ML-r2SCAN gives MgNiZrO4 [Imma] (temperature: 300 K) a lattice thermal conductivity without isotope scattering of 14.8 W/m-K.

ML-r²SCAN+rVV10 with HSE06 band edges predicts that I4/mmm La2BiO2(101) on P3121 Te(10-10) (remark: this method failed a lab check) has an n-type SBH of 0.30 eV.

ML-PBE0 gives Zn vacancy in ZnSe [P321] (remark: further charges may be stable) an acceptor level (-/0) above Ev of 0.53 eV.

ML-r²SCAN+rVV10 gives a neutral vanadium-site vacancy in CsPbVSe4 [P212121] (V-rich conditions) a formation energy E_f of 4.60 eV.

ML-r²SCAN+D3 predicts that glassy AsS4 (remark: a learned potential made the glass) has a predicted band gap excluding tail states of 2.23 eV.

ML-r²SCAN+rVV10 gives RaSr3Ac2Y [I4mm] a shear modulus of elasticity of 9.7 GPa.

ML-r²SCAN+rVV10 predicts that glassy Si–Ge–Y–O–N (19.1 at.% Si, 9.7 at.% Ge, 8.6 at.% Y, 47 at.% O and 15.7 at.% N) (remark: a learned potential made the glass) has a modulus of elasticity in tension of 102 GPa.

ML-HSE06 predicts that SnOsTe(001) surface [P21/c] (from the bulk band edges) has a VBM depth below vacuum of 4.76 eV.

ML-HSE06 predicts that a carbon substitutional on selenium in silicon diselenide (SiSe2) [Ibam] (remark: further charges may be stable) has a donor level (0/+) above Ev of 0.52 eV.

ML-r2SCAN predicts that Mn in Ti at 800 K has a grain boundary segregation free energy of -0.17 eV.

ML-r²SCAN+rVV10 gives BeSnN2 [Pna21] a κL (avg., isotopically pure, 300 K, r2SCAN-BTE) of 24.8 W/m-K.

ML-RPBE predicts that the (001) surface of Ba3ScSb3 [P21/c] has an OH adsorption energy using the revised PBE functional of Hammer, Hansen and Nørskov of -0.63 eV.

ML-r2SCAN gives YIn2 [P63/mmc] a resistivity ρ at 300 K of 31.9 uOhm cm.

ML-r²SCAN+rVV10 predicts that Cs9K3In6Ga2Rh4 [C2] has a predicted band gap of 0.00 eV.

ML-r²SCAN+rVV10 with HSE06 band edges gives a TiO2(110) (P42/mnm)/HgCdTe2(100) (P-4m2) [zincblende (110)] heterostructure a valence band offset of TiO2 with respect to HgCdTe2 of -2.70 eV.

ML-r²SCAN+rVV10 gives glassy SiAsSbTe (atomic ratio Si:As:Sb:Te = 19:15:17:49) (remark: a learned potential made the glass) a modulus of elasticity in tension of 20.7 GPa.